Properties predicted by machine learning for known or invented materials (not simulated directly).

Q: What does ML-r²SCAN give for the (20-1) face of Cu3Al (C2/m)?
A: The specific surface energy is 1.6 J/m^2.

Q: What does ML-r²SCAN give for amorphous Ti40Zr31Co29 oxide (remark: a learned potential made the glass)?
A: The εs is 23.

Task: estimate the ML-r2SCAN+rVV10 result for Sb(0001) on MgF2(110) (remark: this method failed a lab check).
Answer: work of separation 0.3 J/m^2

Q: What does ML-evGW0 give for CdZr(BO3)2 (R-3c)?
A: The predicted bandgap is 6.9 eV.

Task: estimate the ML-r2SCAN with hybrid band edges result for an a-Lu0.7La0.3O1.5/4H-SiC stack (remark: a learned potential made the glass; this method failed a lab check).
Answer: conduction band offset (CBO, Lu0.7La0.3O1.5 minus 4H-SiC) 0.0 eV

Q: What does ML-r²SCAN give for LiMgZnAlO4 (Pc)?
A: The ΔHf is -2.6 eV/atom.

Task: estimate the ML-r2SCAN+rVV10 result for H18C13BrNO2 (P-1) (remark: without LO-TO splitting).
Answer: highest-frequency Γ mode without LO–TO splitting 3308 cm-1

Q: What does ML-r2SCAN+rVV10 give for CaGaRhSe4 (P4/nbm)?
A: The hole effective mass mp* is 1.1 m₀.